Output of a DFT surrogate for possibly hypothetical materials (not first-principles results).

formula, symmetry, theory, result
tetragonal Cs3F5Pt, #127, ML-HSE06 hybrid DFT, ε_inf 2.36
triclinic F12Ta2Zn, #2, ML-HSE06 hybrid DFT, ε_inf 2.22
Ca3MgSe4, Cmc21, ML-HSE06 hybrid DFT, ε_inf 4.94
Mn3Co2S7O31, P-1, ML-r2SCAN+U and HSE06, ε_inf 3.77
tetragonal F7Rb3Si, #127, ML-r2SCAN meta-GGA, ε_inf 2.01
monoclinic AsCd2Li3O6, #12, ML-r2SCAN meta-GGA, high-frequency dielectric constant ε∞ (r2SCAN) 3.84
monoclinic Bi2O5Sr2, #11, ML-HSE06 hybrid DFT, ε_inf 3.93
orthorhombic BrCd2PSTeZn2, #17, ML-r2SCAN meta-GGA, high-frequency dielectric constant ε∞ (r2SCAN) 6.34
monoclinic Ga2O27Se6Te3, #7, ML-HSE06 hybrid DFT, ε_inf 3.37
orthorhombic BaGa4O7, #36, ML-r2SCAN meta-GGA, high-frequency dielectric constant ε∞ (r2SCAN) 3.25
K6Sr3Ru3Se4O8, I-42m, ML-r2SCAN meta-GGA, high-frequency dielectric constant ε∞ (r2SCAN) 5.35
rhombohedral BO3Sc, #155, ML-HSE06 hybrid DFT, ε_inf 3.35
orthorhombic AlAuCsPo2, #67, ML-r2SCAN meta-GGA, high-frequency dielectric constant ε∞ (r2SCAN) 7.33
YCoO3, Pm-3m, ML-r2SCAN+U, ε_inf 6.96
LuAsO4, I41/amd, ML-r2SCAN meta-GGA, ε_inf 3.41
tetragonal Gd2O2Se, #139, ML-r2SCAN and PBEsol, ε_inf 6.48